# ML estimates for possibly hypothetical materials

Compound, Space group, Method, Remark, Result
neodymium scandium selenide NdScSe3, Pnma, ML-DD-r2SCANH with spin-orbit coupling, 4f levels left out, "bandgap difference (lowest direct − fundamental, DD-r2SCANH) 0.046 eV"
NbTiAl intermetallic, Amm2, ML-r2SCAN, -, reflectance at 450 nm 54.2 %